Surrogate-model predictions

The (Al_Hf + Cu_i) complex in monoclinic HfO2 was studied in surrogate HSE (remark: shallow levels aren't counted), where its (2+/1+) CTL above the VBM equals 0.81 eV.
The (Se_O + Ti_Hf) complex in tetragonal HfO4Si (I41/amd) was studied in surrogate HSE (remark: shallow levels aren't counted), where its (2+/1+) CTL above the VBM equals 1.51 eV.
The (C_Ga + Fe_Ga) complex in beta-Ga2O3 was studied in estimated HSE, where its E_bind for C_Ga^• + Fe_Ga^× -> (C_Ga–Fe_Ga)^• (positive if bound) equals 0.13 eV.
The (Lu_Si + Zr_Si) complex in alpha-quartz O2Si (P3221) was studied in ML-HSE, where its E_bind for Lu_Si′ + Zr_Si^× -> (Lu_Si–Zr_Si)′ (positive if bound) equals -0.15 eV.
Va_Si-mediated Co_Si diffusion in 3C-CSi (1- charge state) was studied in ML-predicted r²SCAN, where its migration barrier equals 4.1 eV.
C on Al's site next to S on O's site in alpha-Al2O3 (R-3c) was studied in ML-predicted HSE, where its E_bind for C_Al′′′ + S_O^× -> (C_Al–S_O)′′′ (positive if bound) equals 1.79 eV.
Within ML-estimated HSE, a substitutional nickel impurity at the zinc site paired with a vanadium interstitial in OZn (remark: shallow levels aren't counted) is found to have a (2+/1+) CTL above the VBM of 1.83 eV.
Within estimated HSE, the (Cl_Ge + Te_Ge) complex in Ge is found to have an E_bind for Cl_Ge′ + Te_Ge^•• + e⁻ -> (Cl_Ge–Te_Ge)^× (positive if bound) of 1.97 eV.
The (Sb_Ga + C_i) complex in GaN was studied in surrogate HSE, where its E_bind for neutral defects (positive if bound) equals 1.81 eV.
Al on Zr's site next to In on Zr's site in monoclinic ZrO2 (P21/c) was studied in ML-estimated HSE, where its E_bind for Al_Zr^× + In_Zr^× -> (Al_Zr–In_Zr)^× (positive if bound) equals 1.53 eV.
Within surrogate HSE, the (Zn_Sr + Zn_Ti) complex in antiferrodistortive O3SrTi (remark: shallow levels aren't counted) is found to have a (1+/0) CTL below the CBM of 2.91 eV.
Interstitial Cr next to interstitial H in diamond cubic Si (Fd-3m) was studied in ML-predicted HSE, where its E_bind for neutral defects (positive if bound) equals 2.1 eV.